# Approximate values from a learned model for known or invented materials

[ML-HSE06] TlSr2V3O10 (space group P21/m): predicted energy band gap = 4.2 eV
[ML-HSE06] Ca2Sn3O8 (space group R-3m): predicted energy band gap = 4.2 eV
[ML-HSE06] CsLuZnS3 (space group C2/c): predicted energy band gap = 3.6 eV
[ML-HSE06] ordered SrTe0.75Se0.25 (space group P2/c): predicted energy band gap = 2.5 eV